All values below are estimates from a machine-learned model of what the named method would give, not calculations or measurements. Some random noise has been added.

Estimated r2SCAN+rVV10 separation energy per unit area (after relaxation, impurity kept on the side that minimizes the energy) for Au (111) in contact with Ti-terminated TiB₂ (0001) across an interface containing 3/4 ML of F (remark: this method has passed no lab check, and failed one on pairs that react): 1.0 J/m^2.
The entry for the Rh (111)/PtCoO₂ (01-12) boundary decorated with a sheet density of 7.2e14 Si atoms per cm² (remark: this method has passed no lab check, and failed one on pairs that react) records the estimated r2SCAN+rVV10 relaxed work of separation (cost per unit area of detaching the film, with the impurity on the more favourable face) as 2.69 J/m^2.
Based on estimated r2SCAN+rVV10, the relaxed work of separation for the Sn (100)/VC (110) interface after the addition of H at a dose of 7.6e14 cm^-2 (remark: this method has passed no lab check, and failed one on pairs that react) is estimated at about 0.97 J/m^2.
Result for Ag (111)/ZrO2-terminated BaZrO₃ (001) with 1.0e15 P atoms per square centimetre between film and substrate (remark: this method failed a lab check: a work of adhesion's change between two substrates), estimated r2SCAN+rVV10 level, impurity-modified work of separation: about 0.77 J/m^2.
Our estimated r2SCAN+rVV10 estimate of the separation energy per unit area (after relaxation, impurity kept on the side that minimizes the energy) for InTaO₄ (010) covered first with S at a coverage of 0.85 ML and then with Ag (111) (remark: this method failed a lab check: a work of adhesion's change between two substrates) is 0.3 J/m^2.
The work of adhesion (energy per area to part the interface into relaxed surfaces, leaving the impurity where the energy is lower) obtained with estimated r2SCAN+rVV10 for the CoAl (110)/rutile-structured TiO₂ (101) interface with 0.72 ML of C (remark: this method failed a lab check: a work of adhesion's change between two substrates) is 0.4 J/m^2.
The estimated r2SCAN+rVV10 prediction for the impurity-modified work of separation of ZrC (001) covered first with 12.1 B atoms per square nanometre and then with NiAl (110) (remark: this method has passed no lab check, and failed one on pairs that react) is 2.9 J/m^2.
The estimated DFT (r2SCAN) functional places the work of separation after relaxation for an interface holding Mn at a dose of 1.4e15 cm^-2 between Cd (0001) and LiTaO₃ (11-20) (remark: not checked against measurements) at about 1.1 J/m^2.
For VB (111) coated with TiN (001), with Cr at 6.7 atoms per nm² at the boundary (remark: this method has passed no lab check, and failed one on pairs that react), the estimated r2SCAN+rVV10 relaxed work of adhesion is 2.82 J/m^2.
Estimated film-substrate work of separation (including relaxation, with the impurity remaining on the surface where it is more stable) for the W (110)/ThO₂ (111) stack with an amount of Cl equivalent to 0.73 ML between the layers (remark: not checked against measurements) (estimated DFT (r2SCAN)): 0.2 J/m^2.
At the estimated r2SCAN+rVV10 level, the work of separation (relaxed separated slabs minus the joined interface, per unit area, with the impurity on its preferred side) for the Sn (100)/W-terminated WC (0001) interface with C at an areal density of 10.8 nm^-2 (remark: this method has passed no lab check, and failed one on pairs that react) is 1.7 J/m^2.
We consider TaC (001) covered first with a sheet density of 1.3e15 F atoms per cm² and then with Au (001) (remark: not checked against measurements), for which the estimated DFT (r2SCAN) separation energy per unit area (after relaxation, impurity kept on the side that minimizes the energy) is 0.3 J/m^2.
Checked the estimated DFT (r2SCAN) impurity-modified work of separation for a layer of Bi (0001) on a substrate of NiSi (011) with C at a coverage of 2.00 ML sandwiched between them (remark: not checked against measurements) and got about 0.2 J/m^2.
Result for Al₃Sc (111) deposited over 4.8e14 atoms/cm² of F on NbB (010) (remark: not checked against measurements), estimated DFT (r2SCAN) level, film-substrate work of separation (including relaxation, with the impurity remaining on the surface where it is more stable): 2.0 J/m^2.
If you need the separation energy per unit area (after relaxation, impurity kept on the side that minimizes the energy) for an overlayer of Au (111) on TiSi (001) with 10.6 atoms/nm² of C at the buried interface (remark: not checked against measurements), estimated DFT (r2SCAN) gives about 0.55 J/m^2.
For the film-substrate work of separation (including relaxation, with the impurity remaining on the surface where it is more stable) for the Cr (110)/rutile-structured TiO₂ (100) stack with 1.1e15 atoms/cm² of Si between the layers (remark: not checked against measurements), the estimated DFT (r2SCAN) value is 1.31 J/m^2.
At the estimated r2SCAN+rVV10 level, the relaxed work of adhesion for a layer of Re (0001) on a substrate of YVO₄ (100) with C at a dose of 4.5e14 cm^-2 sandwiched between them (remark: this method failed a lab check: a work of adhesion's change between two substrates) is 1.2 J/m^2.
The entry for the Pt (001)/Pd₂Si (11-21) interface with 1.9 C atoms per square nanometre (remark: this method has passed no lab check, and failed one on pairs that react) records the estimated r2SCAN+rVV10 work of separation after relaxation as 3.4 J/m^2.
